Surrogate-model predictions

Task: estimate the ML-r²SCAN+rVV10 result for the P4_2/mnm CoF2(100)/P31c Si3N4(10-10) interface.
Answer: work of separation (WoS) 1.86 J m⁻²

Task: estimate the ML-r²SCAN+rVV10 result for the R-3m Ti8C5(01-12)/Fm-3m SrS(100) interface (remark: this method failed a lab check: work of separation).
Answer: work of separation (WoS) 0.94 J m⁻²

Q: What does ML-r²SCAN+rVV10 give for the Pm-3m YbIn(110)/Cmc2_1 Ca3Ti2O7(100) interface (remark: this method failed a lab check: work of separation)?
A: The work of separation (WoS) is 1.06 J m⁻².

Task: estimate the ML-r²SCAN+rVV10 result for the R-3m CuAlO2(11-20)/Pm-3m SrTiO3(100) interface.
Answer: work of separation (WoS) 1.61 J m⁻²

Q: What does ML-r²SCAN+rVV10 give for P-6m2 NbN(10-10) on I4/mmm La2BiO2(103)?
A: The work of separation (WoS) is 1.24 J m⁻².

Q: What does ML-r²SCAN+rVV10 give for TaN(10−10) (tungsten carbide structure) with a Sr(001) overlayer (remark: this method has passed no lab check, and failed one on pairs that react)?
A: The interfacial cleavage energy is 1.89 J m⁻².

Task: estimate the ML-r²SCAN+rVV10 result for the I4/mmm In(101)/P2_12_12_1 KAs(010) interface (remark: this method failed a lab check: work of separation).
Answer: work of separation (WoS) 0.37 J m⁻²

Task: estimate the ML-r²SCAN+rVV10 result for the P6_3/mmc Ti3AlC2(0001)/P3_121 IrGe4(0001) interface.
Answer: work of separation (WoS) 4.16 J m⁻²